Predictions of a model fitted to DFT for materials that may not exist.

Calculations on Ta$_2$V$_9$ (#12) with ML-DFT-r2SCAN yield an elastic constant C$_{12}$ of 135 GPa.
Calculations on BaRa2Fe4O9 (P-1) with ML-DFT-r2SCAN yield an intensity of the strongest IR band of 1396 km/mol.
With ML-r2SCAN+rVV10, we obtain for PdBiBr (P42/mmc) a reflectance at 633 nm of 44.2 %.
With ML-r2SCAN+rVV10, we obtain for Ca$_6$AcZnCu$_3$Au$_2$ (#69) an absorption cross section per particle volume (C$_{abs}$/V) for a small sphere immersed in water, 400 to 700 nm of 40.6 μm²/μm³.